{"formula": "Ca₄Hg₃Bi", "sg": "Pna2₁, no. 33", "xc": "ML-hybrid DFT (HSE06)", "estimated band gap [eV]": 0.0}